The ML-estimated elastic constant c44 of HCl0.25Br0.75 is generally given as 4.22 GPa.